{"formula": "TaNbAs2P2O15", "sg": "C2/c", "case": "neutral O vacancy, O-rich", "xc": "ML-r2SCAN", "formation energy E_f [eV]": 2.31}
{"formula": "Ca3Pd2Sb4", "sg": "C2/m", "case": "(010) surface", "xc": "ML-r2SCAN", "adsorption energy of OH calculated with the r²SCAN functional [eV]": -1.34}
{"formula": "Sr2SbGe", "sg": "Amm2", "xc": "ML-r2SCAN", "plasma frequency [eV]": 2.40}
{"formula": "Pt(111) on MoB(112) (α-MoB structure)", "xc": "ML-r2SCAN+rVV10", "remark": "this method failed a lab check", "ideal work of separation [J/m²]": 4.41}
{"formula": "ML PtS2 contacted by Sb(01-12)", "xc": "ML-r2SCAN+rVV10", "unrelaxed W_sep [J/m²]": 0.39}
{"formula": "SrO(100) on a GaO2H(100) substrate", "xc": "ML-r2SCAN+rVV10 with HSE06 band edges", "ΔEv (SrO relative to GaO2H) [eV]": 2.57}
{"formula": "GeS2", "sg": "I-42d", "case": "F on S's site", "xc": "ML-DD-RSH-CAM", "remark": "further charges may be stable", "(0/+1) level relative to the valence band maximum [eV]": 2.25}
{"formula": "I-43m Li3NbO4(100) on I4/mmm Ba2ZrO4(001), fit 2", "xc": "ML-r2SCAN+rVV10", "remark": "this method failed a lab check", "ideal work of separation [J/m²]": 0.93}
{"formula": "SnTlLuCs2Cl10", "sg": "C2/c, monoclinic", "xc": "ML-r2SCAN+rVV10", "average electron effective mass [m0]": 1.95}
{"formula": "In7LuO19", "sg": "P-6c2, hexagonal", "xc": "ML-r2SCAN", "remark": "without LO-TO splitting", "highest phonon wavenumber at q = 0 (without LO–TO splitting) [1/cm]": 996}
{"formula": "hydrohalite (NaCl·2H2O)", "xc": "ML-r2SCAN and r2SCAN+rVV10", "high-frequency relative permittivity": 2.18}
{"formula": "ReC2O2I2", "sg": "R-3", "case": "(2-1-13) surface", "xc": "ML-r2SCAN+rVV10", "VBM depth below vacuum [eV]": 5.66}